Machine-learning estimates, not calculations

Within ML-estimated r2SCAN+rVV10, PdCoO2(01-15) deposited on rhombohedral InSe(0001) (remark: this method failed a lab check: work of separation) is found to have a W_sep of 1.11 J/m². P-62m Pd2Si(11-21) on Fm-3m Al(111) was studied in ML-estimated r2SCAN+rVV10, where its W_sep equals 2.69 J/m². Within ML-estimated r2SCAN+rVV10, I4/mmm HfH2(112) on Fd-3m YNi2(100) is found to have a W_sep of 2.81 J/m². Within ML-estimated r2SCAN+rVV10, Nd(0001) deposited on CaAg(111) is found to have a W_sep of 1.44 J/m². Ta2C(10-10) deposited on Pd5B2(201) was studied in ML-estimated r2SCAN+rVV10, where its W_sep equals 4.68 J/m². MnSb(10-11) deposited on Na2PtO2(011) was studied in ML-estimated r2SCAN+rVV10 (remark: this method failed a lab check: work of separation), where its W_sep equals 0.75 J/m². Within ML-estimated r2SCAN+rVV10, Ti2InN(0001) deposited on AlB2-type YSi2(11-20) is found to have a W_sep of 3.26 J/m². Within ML-estimated r2SCAN+rVV10, TiH2(101) deposited on ScSi(001) is found to have a W_sep of 1.77 J/m². Within ML-estimated r2SCAN+rVV10, P-6m2 ZrTe(10-10) on P6/mmm CoSn(0001) is found to have a W_sep of 1.22 J/m². Hf(0001) deposited on AgAlO2(10-10) was studied in ML-estimated r2SCAN+rVV10 (remark: this method failed a lab check: work of separation), where its W_sep equals 3.63 J/m². Within ML-estimated r2SCAN+rVV10, P63/mmc Hf(10-10) on I41/a ZrGeO4(001) (remark: this method failed a lab check: work of separation) is found to have a W_sep of 3.48 J/m². Within ML-estimated r2SCAN+rVV10, the Sr(001)/CaMoO4(001) interface (remark: this method failed a lab check: a work of adhesion's change between two substrates) is found to have a W_sep of 1.05 J/m². I4/mcm Fe2B(001) on Fm-3m NaF(100) was studied in ML-estimated r2SCAN+rVV10 (remark: this method failed a lab check: work of separation), where its W_sep equals 0.34 J/m². Within ML-estimated r2SCAN+rVV10, Pm-3m RuAl(100) on Pmn21 Cu2CdSiSe4(010) (remark: this method failed a lab check: work of separation) is found to have a W_sep of 2.74 J/m². monoclinic MoO2(010) deposited on SrPd5(0001) was studied in ML-estimated r2SCAN+rVV10, where its W_sep equals 1.86 J/m². Within ML-estimated r2SCAN+rVV10, NiO(100) deposited on AlInAs2(001) [zincblende (100)] is found to have a W_sep of 0.93 J/m².